Machine-learning estimates for possibly hypothetical materials:

crystalline Ru3Rh/ZrO2, with 7 interfacial O atoms per nm² was studied in ML-DFT-r2SCAN (remark: a learned potential made the glass), where its unrelaxed work of separation equals 1.62 J/m².
In3Pt/SiO2 was studied in ML-DFT-r2SCAN (remark: a learned potential made the glass), where its unrelaxed work of separation equals 0.07 J/m².
crystalline W3HfN4/ZrO2, with 2 interfacial O atoms per nm² was studied in ML-DFT-r2SCAN (remark: a learned potential made the glass), where its unrelaxed work of separation equals 3.91 J/m².
CaTa on amorphous ZrO2 with 4.5 O/nm² between them was studied in ML-DFT-r2SCAN (remark: a learned potential made the glass), where its unrelaxed work of separation equals 3.47 J/m².
W3Nb/ZrO2 was studied in ML-DFT-r2SCAN (remark: a learned potential made the glass), where its unrelaxed work of separation equals 3.28 J/m².
Ta3Nb/SiO2 was studied in ML-DFT-r2SCAN (remark: a learned potential made the glass), where its unrelaxed work of separation equals 2.57 J/m².
Within ML-DFT-r2SCAN, crystalline W3YN4 on amorphous SiO2 (remark: a learned potential made the glass) is found to have a unrelaxed work of separation of 1.10 J/m².
Within ML-DFT-r2SCAN, IrZr on amorphous Al2O3 (remark: a learned potential made the glass) is found to have a unrelaxed work of separation of 2.96 J/m².